These calculated values have been blurred a little, so none is exact

Crystal, System, Theory, Binding energy (positive if they attract) (Nb_Hf(+1) + v_O(+2) → Nb_Hf–v_O(+3)) [eV]
baddeleyite-type hafnium oxide, defect pair of a vacant oxygen site and a niobium-on-hafnium substitution, approximate HSE06, -0.48